Estimates, from a fitted model

For each compound: ML-estimated modulus of elasticity [GPa]; ML-estimated polycrystalline bulk modulus [GPa]; ML-estimated coefficient of thermal conductivity [W/(m K)]
B2Ni = 294, 240, 49.6
V0.0165Ta0.3135Ni0.335In0.335 = 173, 150, 4.91
Si0.1C0.9 = 881, 360, 484
Pt6Ga5 = 165, 180, 16.9
Hf2MgO5 = 217, 160, 7.1
Fe0.97N0.03 (Im-3m) = 204, 160, 43.8
Al0.8Co6.17Ge0.15W0.88 = 264, 220, 17.3
TeAlPt2 = 73, 110, 14.3
RuGe2 = 221, 170, 6.1
SrVSb = 71, 50, 3.59
Nb0.4Zr0.6C0.94 = 456, 240, 29.0